Approximate values from a learned model for materials that may not exist (not calculations)

C20H10Cl8O4 (P-1) was studied in ML-r²SCAN+rVV10 shifted to the HSE06 gap, where its predicted onset above band gap equals 0.078 eV.
iron indium selenide (#121) was studied in ML-r²SCAN+rVV10 shifted to the HSE06 gap, where its predicted onset above band gap equals 0.204 eV.
Within ML-r²SCAN+U shifted to the HSE06 gap, CrKO3Tl (#8) is found to have a predicted onset above band gap of 0.198 eV.
Within ML-r²SCAN+rVV10 shifted to the HSE06 gap, AlPSi6 (#160) is found to have a predicted onset above band gap of 1.439 eV.
K3Li2Co5F20 (P-42c) was studied in ML-r²SCAN+U shifted to the HSE06 gap, where its predicted onset above band gap equals 0.107 eV.
AsCuKRb (#11) was studied in ML-r²SCAN+rVV10 shifted to the HSE06 gap, where its predicted onset above band gap equals 0.361 eV.
F5Rb4Tl (#87) was studied in ML-r²SCAN shifted to the HSE06 gap, where its predicted onset above band gap equals 0.060 eV.
Within ML-r²SCAN+rVV10 shifted to the HSE06 gap, C13H8Pt2N3O4 (Cc) is found to have a predicted onset above band gap of 0.047 eV.
BCsMgO3 (#198) was studied in ML-r²SCAN shifted to the HSE06 gap, where its predicted onset above band gap equals 0.658 eV.
Tl2Sb5As3O15 (R3) was studied in ML-r²SCAN+rVV10 shifted to the HSE06 gap, where its predicted onset above band gap equals 0.132 eV.
Within ML-r²SCAN shifted to the HSE06 gap, AgMn2O3S3Sb (#2) is found to have a predicted onset above band gap of 0.171 eV.
Within ML-r²SCAN+rVV10 shifted to the HSE06 gap, O4Rb4Ti (#87) is found to have a predicted onset above band gap of 0.632 eV.
Within ML-r²SCAN+U shifted to the HSE06 gap, Li2NiBr4 (Cmmm) is found to have a predicted onset above band gap of 0.262 eV.
ClLuTe (#59) was studied in ML-r²SCAN+rVV10 shifted to the HSE06 gap, where its predicted onset above band gap equals 0.969 eV.
Within ML-r²SCAN+U shifted to the HSE06 gap, As2O7Sr3 (#5) is found to have a predicted onset above band gap of 0.155 eV.
Within ML-r²SCAN+rVV10 shifted to the HSE06 gap, Au3FrGa2Rb2 (#166) is found to have a predicted onset above band gap of 0.243 eV.
Within ML-r²SCAN+rVV10 shifted to the HSE06 gap, C16H20Fe4WN4O20 (#121) is found to have a predicted onset above band gap of 0.026 eV.
Cl6Mn2Pb (#12) was studied in ML-r²SCAN shifted to the HSE06 gap+SOC, where its predicted onset above band gap equals 0.204 eV.
Bi2Cs2SrYb (#115) was studied in ML-r²SCAN+rVV10 shifted to the HSE06 gap, where its predicted onset above band gap equals 0.273 eV.
Within ML-r²SCAN+rVV10 shifted to the HSE06 gap, NiH29C23SeN3O8 (#2) is found to have a predicted onset above band gap of 0.372 eV.
Within ML-r²SCAN shifted to the HSE06 gap, Lu4SiGe3S14 (C2/m) is found to have a predicted onset above band gap of 0.316 eV.
Within ML-r²SCAN+rVV10 shifted to the HSE06 gap, H36N2O4S2Si24 (#2) is found to have a predicted onset above band gap of 0.107 eV.
IrS6SrTe (#2) was studied in ML-r²SCAN shifted to the HSE06 gap, where its predicted onset above band gap equals 0.133 eV.
C11H11BrN2O2S (#2) was studied in ML-r²SCAN+rVV10 shifted to the HSE06 gap, where its predicted onset above band gap equals 0.059 eV.
Within ML-r²SCAN+U shifted to the HSE06 gap, La3MoO7 (#19) is found to have a predicted onset above band gap of 0.158 eV.
Mn3Fe4P6O24 (C2) was studied in ML-r²SCAN+U shifted to the HSE06 gap, where its predicted onset above band gap equals 0.069 eV.
PbGe3Se4 (R3m) was studied in ML-r²SCAN+rVV10 shifted to the HSE06 gap, where its predicted onset above band gap equals 0.262 eV.
Within ML-r²SCAN shifted to the HSE06 gap+SOC, Ba3MoNd2O15Te3 (#62) (remark: 4f levels left out) is found to have a predicted onset above band gap of 0.166 eV.
Bi2I2OTe (#6) was studied in ML-r²SCAN shifted to the HSE06 gap+SOC, where its predicted onset above band gap equals 0.171 eV.
Cl6PoRb2 (#225) was studied in ML-r²SCAN+rVV10 shifted to the HSE06 gap, where its predicted onset above band gap equals 0.333 eV.
Within ML-r²SCAN shifted to the HSE06 gap, PbSr2 (#62) is found to have a predicted onset above band gap of 0.240 eV.
Within ML-r²SCAN+rVV10 shifted to the HSE06 gap, Cs2GaNaP2 (#72) is found to have a predicted onset above band gap of 0.298 eV.